Estimates, from a fitted model

# ML-estimated band gap E_g [eV]; ML-estimated formation enthalpy [eV/atom]
Tl0.02TePb0.98: 0.32, -0.36
B2CuS4: 1.5, -0.51
GeO0.42Se0.58: 1.6, -0.65
RbYHgSe3: 2.4, -1.39
Zn0.87Mn0.13S: 3.5, -1.02
CaBe1.96Zn0.04As2: 1.4, -0.72
HfZnCuS4: 1.4, -1.17
Ba0.7Sr0.3GdCuSe3: 1.9, -1.77
AsClH8N4: 4.9, -0.20
Sn0.7859Ge0.1965Te: 0.31, -0.30
Pt0.9Pd0.1O2: 1.2, -0.56
Ba3Mn2O7: 1.7, -2.63
Cu2FeSn0.9Ge0.1S4: 1.4, -0.51
NiS0.04O0.96: 3.5, -1.24
ZnZr(BO3)2: 5.6, -2.86
orthorhombic I0.96Cl0.04 (space group Cmce, No. 64): 1.2, -0.04
CuIr0.9Pt1.1Se4: 0.44, -0.34
potassium thiogallate: 3.7, -1.26
Si0.9Sn0.1: 0.9, -0.01
Cd2Os1.94Ru0.06O7: 0.11, -1.25
GaHg2O4Zn: 2.4, -1.26
CoGdO3: 1.3, -2.59
CsH2(IO3)3: 4.1, -0.73
Ta0.0009Zn0.9991Se: 2.7, -0.86
LiNbNiO4: 3.0, -2.35
LuMn3P3S12: 2.7, -0.85
ClS7Sb5: 1.7, -0.35
HoNaTe2: 2.2, -1.49
Tl0.85K0.15CrS2: 1.0, -0.81
Lu0.24Tb0.76VO4: 3.6, -3.17
ClCuHgTe: 1.9, -0.43
KGdSe4: 1.6, -1.31